Compound, Symmetry, Theory, Shear modulus [GPa]
Ga5ZnSc2, Pbam, ML-r²SCAN, 58
MoIrSe4, I212121, ML-r2SCAN+rVV10, 30.6
TiFeAsO6, P63mc, ML-r2SCAN+U+rVV10, 93
AuPdRhY, Pmmm, ML-r²SCAN, 60
TiAlNiTeRuSe, P4/mmm, ML-r²SCAN, 26.5
Pt8CuGa4In2CrBa3, P4/nmm, ML-r²SCAN, 25.4
C10H4Ba2O9, C2/c, ML-r2SCAN+rVV10, 17.4
Cd2AgAlS4, P21212, ML-r2SCAN+rVV10, 17.7
RuIrSb5Si, C2/m, ML-r²SCAN, 76
Sn21NiFe3Lu3, P2/m, ML-r²SCAN, 34.9
Sr2SeC3O9F, P21/m, ML-r²SCAN, 22.9
BaCu3Si2Ag9, I4/mmm, ML-GGA-PBEsol, 31.6
HfY7Si8O28, P1, ML-r²SCAN, 62
ZrTi2Ru, F-43m, ML-r²SCAN, 36.6
potassium magnesium phosphate (KMgPO4), Pc, ML-r2SCAN+rVV10, 21.0
Al8Mo4Ho, I4/mmm, ML-r²SCAN, 94